Within ML-HSE06, MgZr<sub>4</sub>N<sub>5</sub> (I4/m, No. 87) is found to have an estimated energy gap of 0.00 eV.
La<sub>2</sub>Th<sub>4</sub>GaCo<sub>14</sub>Ag<sub>2</sub> (P4mm, No. 99) was studied in ML-HSE06, where its estimated energy gap equals 0.00 eV.
HgBiHS3 (P-62c) was studied in ML-DD-RSH-CAM with spin-orbit coupling, where its estimated energy gap equals 1.70 eV.
Within ML-HSE06, ordered VSeI<sub>0.4</sub>Cl<sub>0.6</sub> (I-4m2, No. 119) is found to have an estimated energy gap of 1.23 eV.
RbMn(SO<sub>4</sub>)<sub>2</sub> (P-1, No. 2) was studied in ML-HSE06, where its estimated energy gap equals 3.03 eV.
Ru<sub>3</sub>GaAs (P-6m2, No. 187) was studied in ML-HSE06, where its estimated energy gap equals 0.00 eV.
Y5CoZn4 (P-3) was studied in ML-HSE06, where its estimated energy gap equals 0.00 eV.
Within ML-HSE06 with spin-orbit coupling, Li<sub>2</sub>AgI<sub>3</sub> (P6<sub>3</sub>mc, No. 186) is found to have an estimated energy gap of 3.91 eV.
Within ML-HSE06, Mo<sub>3</sub>Ni<sub>3</sub>N (Fd-3m, No. 227) is found to have an estimated energy gap of 0.00 eV.
Within ML-HSE06, Ca<sub>3</sub>BSb<sub>3</sub> (P6<sub>3</sub>/m, No. 176) is found to have an estimated energy gap of 1.08 eV.
Within ML-HSE06, ordered Sn<sub>0.5</sub>Ge<sub>0.5</sub>Se (Pmn2<sub>1</sub>, No. 31) is found to have an estimated energy gap of 1.03 eV.
Within ML-HSE06, CsLi<sub>2</sub>Sb (P-3m1, No. 164) is found to have an estimated energy gap of 1.24 eV.
Within ML-HSE06, Ag2Cr2O7 (C2/m) is found to have an estimated energy gap of 1.97 eV.
Li<sub>2</sub>MgAl<sub>3</sub>AsS<sub>5</sub> (C2/m, No. 12) was studied in ML-HSE06, where its estimated energy gap equals 2.76 eV.
FrNbO<sub>3</sub> (P4<sub>3</sub>22, No. 95) was studied in ML-HSE06, where its estimated energy gap equals 4.51 eV.
Tm<sub>2</sub>SiSn<sub>3</sub>O<sub>11</sub> (P1, No. 1) was studied in ML-GW (G0W0 from r²SCAN) (remark: 4f levels left out), where its estimated energy gap equals 4.96 eV.
Within ML-HSE06, InGaTeO<sub>6</sub> (P-31c, No. 163) is found to have an estimated energy gap of 3.40 eV.
Within ML-HSE06, Sr<sub>4</sub>NH<sub>5</sub> (R-3m, No. 166) is found to have an estimated energy gap of 2.36 eV.
Within ML-HSE06, La<sub>6</sub>AsP<sub>2</sub>S<sub>3</sub> (C2/m, No. 12) is found to have an estimated energy gap of 0.00 eV.
Within ML-HSE06, Mn<sub>2</sub>Fe<sub>5</sub>OF<sub>2</sub> (P2/m, No. 10) is found to have an estimated energy gap of 0.00 eV.
Within ML-HSE06, Ni<sub>3</sub>Sn<sub>12</sub>Ir<sub>4</sub>Pd<sub>8</sub> (P3m1, No. 156) is found to have an estimated energy gap of 0.00 eV.
Y<sub>4</sub>TiF<sub>16</sub> (P-1, No. 2) was studied in ML-HSE06, where its estimated energy gap equals 6.19 eV.
Sc2Ni3Si5 (Ibam) was studied in ML-HSE06, where its estimated energy gap equals 0.00 eV.
Na7BiSe2 (Immm) was studied in ML-HSE06, where its estimated energy gap equals 0.85 eV.